| compound | symmetry | system | theory | remark | result |
|---|---|---|---|---|---|
| cubic Na2S (sodium sulphide) | Fm-3m, cubic | Ca_{Na} | ML-DD-RSH-CAM | further charges may be stable | (+/0) thermodynamic transition level above the valence band edge 4.78 eV |
| amorphous Ta43Si43Al10Ti4 oxynitride with 17% N | - | - | ML-HSE06 | a learned potential made the glass | predicted band gap including tail states 3.66 eV |
| PtSn2/InP(100) metal-semiconductor junction | - | - | ML-r2SCAN with HSE06 band edges | this method failed a lab check | barrier height Φ_Bn 0.45 eV |
| amorphous Hf0.9Pb0.1O1.9 | - | - | ML-r2SCAN+rVV10 | a learned potential made the glass | formation energy per atom -3.56 eV/atom |
| orthorhombic AlYO4 (010) | Cmmm, orthorhombic | from the bulk band edges | ML-r2SCAN+U | - | ionization energy 6.34 eV |
| monoclinic Mo2HfS4 | C2/m, monoclinic | - | ML-r2SCAN | - | G-modulus 62 GPa |
| orthorhombic AuInTi2Si2 (110) | Pmn2_1, orthorhombic | - | ML-r2SCAN | - | surface energy γ 1.19 J/m^2 |
| SrBi2O4(100) with a Zr(0001) overlayer | - | - | ML-r2SCAN+rVV10 | this method failed a lab check | work of interfacial separation 1.91 J/m^2 |